ML-r²SCAN gives C4Ca2O12PbSr (space group P2_1/c) a hole eff. mass of 5.2 m0.

ML-r2SCAN+rVV10 gives a-Ge0.65Bi0.23Si0.12Ox (remark: a learned potential made the glass) a modulus of elasticity in tension of 47.7 GPa.

ML-r2SCAN+rVV10 gives a-SiBLaOx (Si:B:La = 88:8:4) (remark: a learned potential made the glass) a modulus of elasticity in tension of 61 GPa.

ML-r²SCAN predicts that amorphous HfO2 with a crystalline W3Y overlayer (remark: a learned potential made the glass; this method failed a lab check) has a Φm,eff of 3.55 eV.